Estimates, from a fitted model

For each compound: ML-estimated total thermal conductivity [W/(cm K)]; ML-estimated thermal expansion coefficient [10⁻⁶/K]; ML-estimated hardness [HV]
SrCsSb 0.0081 24 120
ordered Ga<sub>0.875</sub>Al<sub>0.125</sub>P 0.269 5.0 900
P-62m Y<sub>6</sub>ZnS<sub>2</sub> 0.0241 12 360
As<sub>2</sub>SnS<sub>6</sub> 0.0224 18 100
BaAg<sub>2</sub>O<sub>2</sub> 0.0111 12 250
In<sub>3.9</sub>Ni<sub>0.1</sub>O<sub>3</sub> 0.0254 12 420
Ce<sub>4</sub>GaCu 0.0107 13 180
Ca4Zr3S10 0.0174 12 300